Output of a DFT surrogate for materials that may not exist (not first-principles results):

| crystal | space group | functional | net magnetic moment μ [μB per atom] |
|---|---|---|---|
| YCuV | P6₃/mmc | ML-PBEsol | 0.00 |